Estimates from a network trained on simulations for known or invented materials (not simulated directly):

We ran ML-r2SCAN on Ca8BeN4 (I4/m) and found that its bulk modulus is 43.7 GPa. When Ba_Cs in Cs₂Te (Fm3̄m) is calculated with ML-DD-RSH-CAM (remark: further charges may be stable), the transition level above valence band (+1/0) is 3.74 eV. We ran ML-r2SCAN on Mn₂Mg₇Ga (P4̄m2) and found that its plasma frequency is 4.03 eV. We ran ML-r2SCAN+D4 on SrSm₂Al₂O₇ (I4/mmm) and found that its static permittivity is 20.5. When Mn5Si3-type Ti₅Si₃(101̄0) on a hexagonal MoSe₂(0001) substrate is calculated with ML-r2SCAN+rVV10 with HSE06 band edges (remark: this method failed a lab check), the electron barrier is 0.54 eV. When non-crystalline B₂₉.₄Y₁₅.₈O₂₈.₅N₂₆.₃ is calculated with ML-r2SCAN+rVV10 (remark: a learned potential made the glass), the Young's modulus is 96 GPa. When In and W on each other's sites in In6WO12 (R-3) (charge: 0) is calculated with ML-r2SCAN, the energy to exchange two nearby atoms is 1.52 eV. When cubic Mg₃P₂(110) grown on rhombohedral Al₂O₃(0001) is calculated with ML-r2SCAN+rVV10 with HSE06 band edges, the valence offset (film less substrate) is 3.38 eV.